Surrogate-model predictions

Calculations on the Co-Bi pair (Co(i)–Bi(Si)) in silicon-I with surrogate DFT-HSE06 (remark: shallow levels aren't counted) yield a (1+/0) thermodynamic transition level below the conduction band edge of 0.31 eV. With ML-DFT-HSE06, we obtain for interstitial Be next to interstitial Cu in HfZrO4 (Pc) (an ordered alloy) (remark: shallow levels aren't counted) a (1-/3-) thermodynamic transition level below the conduction band edge of 0.23 eV. With estimated DFT-HSE06, we obtain for interstitial Cl next to interstitial Mn in rutile GeO2 (P42/mnm) (remark: shallow levels aren't counted) a (3+/2+) thermodynamic transition level below the conduction band edge of 2.01 eV. Calculations on Al on Si's site next to N on O's site in alpha-quartz SiO2 (P3221) with ML-estimated DFT-HSE06 (remark: shallow levels aren't counted) yield a (1+/0) thermodynamic transition level below the conduction band edge of 6.08 eV. Calculations on C on O's site next to Fe on Hf's site in monoclinic HfO2 (P21/c) with surrogate DFT-HSE06 (remark: shallow levels aren't counted) yield a (1+/0) thermodynamic transition level below the conduction band edge of 2.32 eV. Calculations on the F-As pair (FN–AsN) in wurtzite gallium nitride with ML-predicted DFT-HSE06 (remark: shallow levels aren't counted) yield a (2+/0) thermodynamic transition level below the conduction band edge of 0.83 eV. With estimated DFT-HSE06, we obtain for the Pd-O pair (PdC–OC) in 4H-silicon carbide (P6_3mc) (remark: shallow levels aren't counted) a (3+/2+) thermodynamic transition level below the conduction band edge of 2.92 eV. With ML-predicted DFT-HSE06, we obtain for the P-In pair (PO–InSn) in cassiterite (tin dioxide) (remark: shallow levels aren't counted) a (5+/4+) thermodynamic transition level below the conduction band edge of 2.49 eV. Calculations on a vacancy of Si next to interstitial K in Si2N2O (Cmc21) with ML-predicted DFT-HSE06 (remark: shallow levels aren't counted) yield a (2-/3-) thermodynamic transition level below the conduction band edge of 2.64 eV. With ML-predicted DFT-HSE06, we obtain for the Na-Ti pair (Na(i)–Ti(Al)) in theta-alumina (remark: shallow levels aren't counted) a (2+/1+) thermodynamic transition level below the conduction band edge of 3.52 eV. Calculations on the Y-Al pair (YIn–AlGa) in InGaZnO4 (IGZO) (P2/m) (an ordered alloy) with ML-DFT-HSE06 (remark: shallow levels aren't counted) yield a (1+/0) thermodynamic transition level below the conduction band edge of 2.95 eV. With ML-DFT-HSE06, we obtain for the Mo-Li pair (MoGa–LiGa) in β-gallium oxide (remark: shallow levels aren't counted) a (0/1-) thermodynamic transition level below the conduction band edge of 1.27 eV. With ML-estimated DFT-HSE06, we obtain for vanadium in an interstitial position adjacent to K in an interstitial position in A-type lanthanum oxide (remark: shallow levels aren't counted) a (5+/4+) thermodynamic transition level below the conduction band edge of 4.43 eV. With ML-estimated DFT-HSE06, we obtain for Ba on Zr's site next to Sc on Zr's site in monoclinic ZrO2 (P21/c) (remark: shallow levels aren't counted) a (1-/3-) thermodynamic transition level below the conduction band edge of 3.19 eV. Calculations on B on Zn's site next to S on Se's site in zinc-blende ZnSe (F-43m) with ML-estimated DFT-HSE06 (remark: shallow levels aren't counted) yield a (1+/1-) thermodynamic transition level below the conduction band edge of 0.07 eV. With ML-estimated DFT-HSE06, we obtain for the N-F pair (N(i)–F(i)) in bixbyite indium oxide (remark: shallow levels aren't counted) a (1+/0) thermodynamic transition level below the conduction band edge of 0.92 eV.